Neural-network predictions for possibly hypothetical materials

Calculations on TaTi3Rh2C5 in No. 70 with ML-r2SCAN meta-GGA yield an elastic constant (C11) of 482 GPa.
With ML-r2SCAN meta-GGA, we obtain for Y3ScGa8Ru12 in No. 156 an elastic constant (C11) of 270 GPa.
With ML-r2SCAN meta-GGA, we obtain for MgTi2FeIr2B2 in No. 115 an elastic constant (C11) of 346 GPa.
With ML-r2SCAN+rVV10, we obtain for PrH3CSeO7 in No. 44 an elastic constant (C11) of 91 GPa.
Calculations on In2SiTe in I-42d with ML-r2SCAN meta-GGA yield an elastic constant (C11) of 65 GPa.
Calculations on SrCa2Sc2Pd in No. 119 with ML-r2SCAN meta-GGA yield an elastic constant (C11) of 47 GPa.
Calculations on TbI3 in No. 148 with ML-r2SCAN+rVV10 yield an elastic constant (C11) of 22 GPa.
With ML-r2SCAN+rVV10, we obtain for BaZn2Bi2 in No. 139 an elastic constant (C11) of 64 GPa.
With ML-r2SCAN meta-GGA, we obtain for Gd5In5Te4Se6 in No. 7 an elastic constant (C11) of 66 GPa.
With ML-r2SCAN meta-GGA, we obtain for La4Ag3Si in No. 6 an elastic constant (C11) of 74 GPa.
Calculations on CrSi22Ag2Mo12 in No. 44 with ML-r2SCAN meta-GGA yield an elastic constant (C11) of 399 GPa.
With ML-r2SCAN meta-GGA, we obtain for SbP4 in No. 14 an elastic constant (C11) of 62 GPa.
Calculations on La2Zn5Ag2Sn in No. 1 with ML-r2SCAN meta-GGA yield an elastic constant (C11) of 109 GPa.
With ML-r2SCAN+rVV10, we obtain for Hg4BeTe5 in No. 82 an elastic constant (C11) of 61 GPa.
Calculations on Cs5SiP3 in Pnma with ML-r2SCAN+rVV10 yield an elastic constant (C11) of 33 GPa.
Calculations on ErCuAl in No. 189 with ML-r2SCAN meta-GGA yield an elastic constant (C11) of 149 GPa.
Calculations on Bi3Si2O in No. 12 with ML-r2SCAN meta-GGA yield an elastic constant (C11) of 44 GPa.
With ML-r2SCAN meta-GGA, we obtain for PtGeSb in No. 14 an elastic constant (C11) of 222 GPa.
With ML-r2SCAN meta-GGA, we obtain for Sc2Rh2Ga3Si in No. 8 an elastic constant (C11) of 194 GPa.
With ML-r2SCAN meta-GGA, we obtain for BiZr2GaN in P4/mmm an elastic constant (C11) of 182 GPa.
With ML-r2SCAN meta-GGA, we obtain for CaLa2YScAu9 in P4/mmm an elastic constant (C11) of 125 GPa.
With ML-r2SCAN+rVV10, we obtain for La4Ir2In in No. 166 an elastic constant (C11) of 81 GPa.
With ML-r2SCAN meta-GGA, we obtain for Ti2NbCo3 in No. 65 an elastic constant (C11) of 285 GPa.
With ML-r2SCAN meta-GGA, we obtain for Ca8Ni6N7 in C2/c an elastic constant (C11) of 158 GPa.
Calculations on Sc8C3PS4 in No. 166 with ML-r2SCAN meta-GGA yield an elastic constant (C11) of 246 GPa.
With ML-r2SCAN meta-GGA, we obtain for SrRh2GeP in I4mm an elastic constant (C11) of 194 GPa.
With ML-r2SCAN+rVV10, we obtain for ordered Ca0.8Sr0.2Te in No. 166 an elastic constant (C11) of 75 GPa.
Calculations on RuMoSe4 in No. 5 with ML-r2SCAN+rVV10 yield an elastic constant (C11) of 129 GPa.
Calculations on Si2TeS6 in No. 81 with ML-r2SCAN+rVV10 yield an elastic constant (C11) of 45 GPa.
Calculations on Ti2HgMoO8 in No. 156 with ML-r2SCAN meta-GGA yield an elastic constant (C11) of 244 GPa.
Calculations on AgSbSN2F6 in No. 14 with ML-r2SCAN meta-GGA yield an elastic constant (C11) of 30 GPa.
With ML-r2SCAN meta-GGA, we obtain for CaY2Au4Cu in No. 166 an elastic constant (C11) of 117 GPa.